Neural-network predictions for possibly hypothetical materials.

LaPO3 (R3c, #161) / ML-DFT-r2SCAN / elastic stiffness C12 61 GPa
Sc2Nb2C3 (C2/m, #12) / ML-DFT-r2SCAN / elastic stiffness C12 89 GPa
V6AuSn (Pm-3, #200) / ML-DFT-r2SCAN / elastic stiffness C12 64 GPa
Ca4P2Te (R-3m, #166) / ML-r²SCAN+rVV10 / elastic stiffness C12 29 GPa
NiRh2Al6 (P4/mmm, #123) / ML-DFT-r2SCAN / elastic stiffness C12 112 GPa
NaInF4 (Pbcn, #60) / ML-DFT-r2SCAN / elastic stiffness C12 39 GPa
Sr3Cu2Y4 (C2/m, #12) / ML-DFT-r2SCAN / elastic stiffness C12 17 GPa
Sn6P4O15 (P21/c, #14) / ML-DFT-r2SCAN / elastic stiffness C12 4 GPa
MgMn6B4 (P-6m2, #187) / ML-DFT-r2SCAN / elastic stiffness C12 85 GPa
LuTbPd2In4 (Amm2, #38) / ML-DFT-r2SCAN / elastic stiffness C12 90 GPa
NaNi3(PO4)3 (C2/c) / ML-r²SCAN+U / elastic stiffness C12 59 GPa
Y4Pt3Cu (Pm) / ML-DFT-r2SCAN / elastic stiffness C12 88 GPa
ScRuPtGa (F-43m, #216) / ML-DFT-r2SCAN / elastic stiffness C12 135 GPa
Pd(WO4)2 (C2/m) / ML-r²SCAN+rVV10 / elastic stiffness C12 29 GPa
BaAlH5 (Pna21) / ML-DFT-r2SCAN / elastic stiffness C12 23 GPa
Ti9Mn12ZnMo2 (Pmmm, #47) / ML-DFT-r2SCAN / elastic stiffness C12 53 GPa
ZrAl2V3Zn3Fe12 (P4mm) / ML-DFT-r2SCAN / elastic stiffness C12 83 GPa
Nb5PdPt4 (P4/mmm) / ML-DFT-r2SCAN / elastic stiffness C12 84 GPa
CsTaAg6W6O22 (P-1, #2) / ML-r²SCAN+rVV10 / elastic stiffness C12 61 GPa
Sr3Se2S (Cc, #9) / ML-r²SCAN+rVV10 / elastic stiffness C12 24 GPa
Co7Ge (I4/mmm, #139) / ML-DFT-r2SCAN / elastic stiffness C12 120 GPa
YNiV (P-62m, #189) / ML-DFT-r2SCAN / elastic stiffness C12 69 GPa
Ir2CuB2 (C2, #5) / ML-DFT-r2SCAN / elastic stiffness C12 177 GPa
Sr2RhPdIn4 (Amm2) / ML-DFT-r2SCAN / elastic stiffness C12 62 GPa